Approximate values from a learned model for materials that may not exist (not simulated directly).

Q: What does ML-r2SCAN give for Hf3TiSb2In2 (No. 156)?
A: The plasma frequency ωp is 2.7 eV.